# ML estimates for real and hypothetical materials (not simulated directly)

The Te vacancy (V_Te) in Sc2Ge2Te5 in R3m, rhombohedral (in the growth regime where the defect forms most readily) was studied in ML-r2SCAN+rVV10 with HSE06 band edges (remark: further charges may be stable), where its formation energy at the VBM for charge state +2 equals 1.79 eV.